Nd3CuSnO7 (space group P63), (10-10) surface by ML-r2SCAN => tensile surface stress averaged over directions 0.68 N/m